Machine-learning estimates, not calculations

1. ferroelectric orthorhombic hafnium(IV) oxide, Ta at the Hf position adjacent to N at an interstitial site: surrogate HSE (remark: shallow levels aren't counted) acceptor ionization energy (0/−1) 4.77 eV